These calculated values have been blurred a little, so none is exact

| Crystal | System | Theory | Remark | Binding energy for Sn(Hf)^{0} + V(Hf)^{0} ⇌ (Sn(Hf)–V(Hf))^{0} (positive = bound) [eV] |
|---|---|---|---|---|
| monoclinic hafnium(IV) oxide | hafnium vacancy neighboring a tin-on-hafnium substitution | approximate HSE06 | the host may rearrange around Sn_Hf–v_Hf(0); Sn_Hf–v_Hf can rearrange into a lower defect; the host may rearrange around v_Hf(0) | -0.63 |